These notes report only estimates from a machine-learned model of what the named methods would give, not calculations or measurements. Some random noise has been added.

ML-r2SCAN | the B-on-Si substitution located at the silicon(001)/a-Hf0.5Zr0.5O1.45N0.36 boundary (remark: an idealized interface; a learned potential made the glass) | segregation energy (final minus initial energy as the dopant leaves the semiconductor interior for the best interface site) | about -0.54 eV
With the ML-r2SCAN+rVV10 functional, the relaxed interfacial work of separation for the iron(110)/nickel germanide (210) (MnP structure) stack with 4.0e14 O atoms per square centimetre between the layers (remark: this method has passed no lab check, and failed one on pairs that react) works out to 2.10 J/m².
ML-r2SCAN | the ruthenium aluminide (110)/Y-ended yttrium diboride (11-21) (aluminium diboride structure) boundary decorated with an amount of Zr equivalent to 0.75 ML (remark: not checked against measurements) | interfacial work of separation (both surfaces relaxed, impurity retained by the one that binds it more strongly) | about 2.12 J/m²
In this work, the defect-pair binding energy (all species neutral, positive for attraction) for an adsorbed Mo atom with an adsorbed O atom as its nearest neighbour in monolayer molybdenum ditelluride at the ML-HSE06 level is about 0.7 eV.
When a single Mo interstitial bound to a vacancy whose nearest neighbours include one As in diamond-cubic Ge (Fd-3m) (remark: all defects neutral) is treated with ML-HSE06, the incremental interstitial binding energy is about 3.5 eV.
Checked the ML-HSE06 E_bind (positive if bound) for neutral pair from neutral constituents for the Pt(i)-Ag(i) associate in zinc blende Si0.5Ge0.5 (chemically ordered alloy) and got 0.9 eV.
[ML-HSE06] The binding energy of the complex for neutral pair from neutral constituents (> 0 is attractive) for the (Tiᵢ + Na_In) complex in IGZO (No. 10, ordered alloy) is 5.76 eV.
Checked the ML-HSE06 binding energy E_b (neutral defects, positive if bound) for iron replacing germanium complexed with zirconium replacing silicon in zinc blende SiGe (long-range-ordered alloy) and got 1.56 eV.
In this work, the binding energy of the complex (neutral pair from neutral constituents, positive = bound) for a P_Si-Pd_N pair in Si2N2O (Cmc21, no. 36) at the ML-HSE06 level is 4.0 eV.
This section concerns the GeCV cluster in diamond cubic Si (Fd-3m), whose total binding energy (energy released on assembling the neutral cluster from isolated neutral defects) in ML-HSE06 is 0.8 eV.
When the (Ge_Si–Sr_Si) defect complex in diamond cubic Si is treated with ML-HSE06, the binding energy (positive if they attract) (between neutral defects) is 0.34 eV.
For La(Ge)–Ru(Ge) in zinc-blende Si₀.₅Ge₀.₅ (ordered arrangement of the alloy atoms), we find the ML-HSE06 association energy (> 0 is attractive) for neutral defects to be about 1.3 eV.
Next is Sc$_\text{Zn}$-Ta$_\text{i}$ in zinc telluride (F$\bar{4}$3m), where ML-HSE06 puts the E$_{bind}$ (> 0 is attractive) for neutral pair from neutral constituents at about 0.9 eV.
The work of separation (relaxed separated slabs minus the joined interface, per unit area, with the impurity on its preferred side) for antimony(0001) on cobalt monosilicide (001) (FeSi structure) with C at a dose of 9.4e14 cm^-2 where the two meet (remark: this method has passed no lab check, and failed one on pairs that react), according to ML-r2SCAN+rVV10, is about 0.5 J/m².
The short answer is that the ML-HSE06 complex binding energy (neutral pair from neutral constituents, energy cost of separating the pair) for Be on Ge's site next to interstitial Ag in zinc-blende SiGe (F-43m, an ordered alloy) is 1.4 eV.
Going by ML-HSE06, the association energy for neutral defects (isolated defects minus complex) for interstitial Ag next to interstitial Pd in diamond cubic Si (Fd-3m) should be 0.9 eV.
In ML-HSE06, the binding energy (positive if they attract) (between neutral defects) associated with Cl_i–Cu_i in molybdenite (moly disulfide) (P6_3/mmc, #194) is 1.2 eV.
